Estimates from a network trained on simulations for materials that may not exist:

UO2(SO4) (P-1), interstitial O, in the growth that favours it most / ML-r²SCAN with HSE06 band edges (remark: further charges may be stable) / formation energy (E_F = E_g/2) 2.47 eV
Ag2BeGeTe2Se2 (C2), copper on the beryllium site, in the growth environment that most promotes this defect / ML-r²SCAN+rVV10 with HSE06 band edges (remark: further charges may be stable) / formation energy (E_F = E_g/2) 0.11 eV
ZnMoTeO6 (P2_12_12), cobalt on the zinc site, in the growth environment that most promotes this defect / ML-r²SCAN+rVV10 with HSE06 band edges (remark: further charges may be stable) / formation energy (E_F = E_g/2) 0.02 eV
Zn2TeSe (P-4m2), bismuth on the tellurium site / an ML model of the study of a defect (r²SCAN+rVV10, against HSE06's band edges, with one trapped carrier's self-interaction removed) (remark: further charges may be stable) / defect formation enthalpy at mid-gap E_F under the growth conditions most favourable to the defect 1.11 eV
Sr2Bi2O5 (P21/m), Cu on Bi's site, in the growth that favours it most / ML-r²SCAN with HSE06 band edges (remark: further charges may be stable) / formation energy (E_F = E_g/2) 1.30 eV
tetragonal Cu2S, carbon on the sulfur site, in the growth environment that most promotes this defect / ML-r²SCAN with HSE06 band edges (remark: further charges may be stable) / formation energy (E_F = E_g/2) 3.80 eV
Ca2ZrTiSi2O10 (P-1), nitrogen on the oxygen site, in the growth environment that most promotes this defect / ML-r²SCAN with HSE06 band edges (remark: further charges may be stable) / formation energy (E_F = E_g/2) 2.16 eV
Al8As7P (F-43m), phosphorus antisite on the aluminum site, in the growth environment that most promotes this defect / ML-r²SCAN with HSE06 band edges (remark: further charges may be stable) / formation energy (E_F = E_g/2) 1.88 eV
Ba2Si3O8 (P2_1), bromine on the oxygen site, in the growth environment that most promotes this defect / ML-r²SCAN with HSE06 band edges (remark: further charges may be stable) / formation energy (E_F = E_g/2) 1.92 eV
NaLi2VS4 (I-42m), silver interstitial defect / an ML model of the study of a defect (r²SCAN, against HSE06's band edges) (remark: further charges may be stable) / defect formation enthalpy at mid-gap E_F under the growth conditions most favourable to the defect 0.49 eV
SrZn2Si2O7 (Pmn2_1), zinc-site vacancy, in the growth environment that most promotes this defect / ML-r²SCAN with HSE06 band edges (remark: further charges may be stable) / formation energy (E_F = E_g/2) 2.52 eV
CaAlSbTe (P6_3mc), chromium on the antimony site / an ML model of the study of a defect (r²SCAN+rVV10, against HSE06's band edges) (remark: further charges may be stable) / defect formation enthalpy at mid-gap E_F under the growth conditions most favourable to the defect 1.79 eV
AlAs (F-43m), Sb on As's site, in the growth that favours it most / ML-r²SCAN with HSE06 band edges (remark: further charges may be stable) / formation energy (E_F = E_g/2) 0.38 eV
MgIn2SnAs4 (I-42m), aluminum on the magnesium site / an ML model of the study of a defect (r²SCAN+rVV10, against HSE06's band edges) (remark: further charges may be stable) / defect formation enthalpy at mid-gap E_F under the growth conditions most favourable to the defect -0.09 eV
BaZr(AlO3)2 (R-3c), Al vacancy, in the growth that favours it most / ML-r²SCAN with HSE06 band edges (remark: further charges may be stable) / formation energy (E_F = E_g/2) 2.36 eV
Ag2Ga2Se3S (C2), Se on S's site, in the growth that favours it most / ML-r²SCAN with HSE06 band edges (remark: further charges may be stable) / formation energy (E_F = E_g/2) -0.07 eV